Estimates for ideal, clean interfaces

Task: estimate the ML-predicted r2SCAN+rVV10 result for a FeAl3Si2(110) (Pbcn)/Ir(111) (Fm-3m) junction.
Answer: work of separation W_sep 4.5 J/m²

Task: estimate the ML-predicted r2SCAN+rVV10 result for a Ga(001) (Cmce)/Mg2GeO4(111) (Fd-3m) junction (remark: this method failed a lab check: work of separation).
Answer: work of separation W_sep 1.6 J/m²

Q: What does ML-predicted r2SCAN+rVV10 give for Cmcm ZrGe2(010) on Fm-3m Pt(100)?
A: The work of separation W_sep is 4.5 J/m².

Task: estimate the ML-predicted r2SCAN+rVV10 result for Hf(0001) on VC(110) (rock salt structure) (remark: this method has passed no lab check, and failed one on pairs that react).
Answer: work of separation W_sep 5.9 J/m²